{"formula": "LaAl3", "sg": "P-62m", "case": "(10-11) surface", "xc": "ML-r2SCAN", "specific surface energy [J/m2]": 1.16}
{"formula": "Sc4Mn6Ni9", "sg": "Cm", "case": "(10-2) surface", "xc": "ML-r2SCAN", "specific surface energy [J/m2]": 1.94}
{"formula": "LaY2ScCu3Re5", "sg": "Amm2", "case": "(010) surface", "xc": "ML-r2SCAN", "specific surface energy [J/m2]": 1.73}
{"formula": "iridium titanium oxide Ir2TiO6", "sg": "Pmn21", "case": "(010) surface", "xc": "ML-r2SCAN+U", "specific surface energy [J/m2]": 1.48}
{"formula": "intermetallic HoIr", "sg": "Pm-3m", "case": "(210) surface", "xc": "ML-r2SCAN", "specific surface energy [J/m2]": 1.77}
{"formula": "S2As", "sg": "Pnma", "case": "(112) surface", "xc": "ML-r2SCAN", "specific surface energy [J/m2]": 0.12}
{"formula": "magnesium palladium telluride Mg2Pd5Te8", "sg": "P-3m1", "case": "(0001) surface", "xc": "ML-PBEsol", "specific surface energy [J/m2]": 0.20}
{"formula": "Sc8Al3Co6Pd15S8", "sg": "I-4m2", "case": "(001) surface", "xc": "ML-r2SCAN", "specific surface energy [J/m2]": 0.62}
{"formula": "vanadium gallium tin carbide V4GaSnC2", "sg": "Pmmn", "case": "(101) surface", "xc": "ML-r2SCAN", "specific surface energy [J/m2]": 1.79}
{"formula": "Pt2Se3S", "sg": "P-3m1", "case": "(0001) surface", "xc": "ML-r2SCAN+rVV10", "specific surface energy [J/m2]": 0.20}
{"formula": "Hf5PS4", "sg": "P-6m2", "case": "(11-20) surface", "xc": "ML-PBEsol", "specific surface energy [J/m2]": 1.73}
{"formula": "RbNaSiO3", "sg": "Ama2", "case": "(001) surface", "xc": "ML-r2SCAN", "specific surface energy [J/m2]": 0.54}
{"formula": "sodium niobium nitride NaNbN2", "sg": "P21/c", "case": "(010) surface", "xc": "ML-PBEsol", "specific surface energy [J/m2]": 0.89}
{"formula": "thallium rubidium chloride TlRb3Cl4", "sg": "R3m", "case": "(11-20) surface", "xc": "ML-r2SCAN+rVV10", "specific surface energy [J/m2]": 0.23}
{"formula": "Fr4B3OsF18", "sg": "Amm2", "case": "(100) surface", "xc": "ML-r2SCAN", "specific surface energy [J/m2]": 0.13}
{"formula": "kalistrontite (K2Sr(SO4)2)", "case": "(01-18) surface", "xc": "ML-r2SCAN", "specific surface energy [J/m2]": 0.37}
{"formula": "intermetallic Na4Sr2Ag3Sn9", "sg": "Pm-3m", "case": "(310) surface", "xc": "ML-r2SCAN", "specific surface energy [J/m2]": 0.47}
{"formula": "intermetallic SrAu9Al3", "sg": "C2/m", "case": "(10-1) surface", "xc": "ML-r2SCAN", "specific surface energy [J/m2]": 0.89}
{"formula": "Na2BrCl5", "sg": "P21/m", "case": "(10-1) surface", "xc": "ML-r2SCAN+rVV10", "specific surface energy [J/m2]": 0.19}
{"formula": "Zn4BeSe5", "sg": "I-4", "case": "(100) surface", "xc": "ML-r2SCAN", "specific surface energy [J/m2]": 0.52}
{"formula": "GeAs2Se4", "sg": "Cm", "case": "(001) surface", "xc": "ML-r2SCAN+rVV10", "specific surface energy [J/m2]": 0.22}
{"formula": "Sc3Pb2N2", "sg": "P-3m1", "case": "(0001) surface", "xc": "ML-r2SCAN+rVV10", "specific surface energy [J/m2]": 0.41}
{"formula": "BaAm3Ge2Au7", "sg": "Cmmm", "case": "(151) surface", "xc": "ML-r2SCAN", "specific surface energy [J/m2]": 0.81}
{"formula": "iron hafnium oxide Fe3HfO", "sg": "Cmcm", "case": "(132) surface", "xc": "ML-r2SCAN", "specific surface energy [J/m2]": 1.92}